This document contains no calculations or measurements, only machine-learned estimates of what each named method would give. Some random noise has been added.

As for a complex of Ca on a lattice site and a F interstitial in elemental silicon, the binding energy of the complex (isolated defects minus complex) for neutral defects with ML-estimated hybrid DFT (HSE06) comes out at about 2.07 eV.
For the solute segregation energy (energy with the dopant at its preferred interface site less that with it in the semiconductor) for the Hf3Si2 (U3Si2 type)/Si(111) interface with substitutional aluminum on the Si site (remark: an idealized interface), the ML-estimated DFT (r2SCAN) value is about -1.6 eV.
Applied to rutile-type MgF2(110) covered first with chlorine at a coverage of 1.25 ML and then with Ga(010) (remark: this method failed a lab check: a work of adhesion's change between two substrates), ML-estimated r2SCAN+rVV10 gives the relaxed interfacial work of separation as about 0.4 J m-2.
The interface segregation energy that ML-estimated DFT (r2SCAN) assigns to the TaC/Ge(100) interface with a substitutional selenium atom (remark: an idealized interface) is -2.2 eV.
Within the ML-estimated hybrid DFT (HSE06) approximation, the binding energy Eb (neutral defects, > 0 is attractive) for a complex of B substituting for Zr and a vanadium interstitial in zircon-type ZrSiO₄ takes the value 8.0 eV.
Density functional theory with ML-estimated hybrid DFT (HSE06) puts the binding energy of the complex (neutral defects, > 0 is attractive) for a complex of Pd on the Zn site and interstitial B in zinc monoselenide at about 3.33 eV.
Within the ML-estimated DFT (r2SCAN) approximation, the solute segregation energy (energy with the dopant at its preferred interface site less that with it in the semiconductor) for the magnesium-on-Si substitution at the interface of Nb3Ge (A15) on Si(100) (remark: an idealized interface) takes the value about -2.9 eV.
For Fe on In's site next to vanadium on In's site in zinc-blende InP (F-43m), ML-estimated hybrid DFT (HSE06) gives the binding energy (positive if they attract) (between neutral defects) as 0.58 eV.
Based on ML-estimated hybrid DFT (HSE06), the complex binding energy for neutral defects (energy released on pairing) for a Sc interstitial paired with Ti on a lattice site in silicon (Si) is estimated at 1.4 eV.
The ML-estimated hybrid DFT (HSE06) number for the binding energy (positive if they attract) (between neutral defects) of Mn on Ge's site next to Mo on Ge's site in diamond-cubic Ge (Fd-3m) is 1.91 eV.
The short answer is that the ML-estimated DFT (r2SCAN) dopant segregation energy for a single sodium interstitial at the interface of SiGe(100) with an overlayer of Sb (remark: an idealized interface) is -2.69 eV.
Turning to the Cu(001)/zircon-type HfSiO4(101) junction incorporating 11.2 fluorine atoms per square nanometre (remark: not checked against measurements), the ML-estimated DFT (r2SCAN) film-substrate work of separation (including relaxation, with the impurity remaining on the surface where it is more stable) amounts to about 1.13 J m-2.
The ML-estimated DFT (r2SCAN) result for the bulk-to-interface segregation energy of indium substituting for Si at the boundary between Si(100) and a film of TaC (remark: an idealized interface) is -1.6 eV.
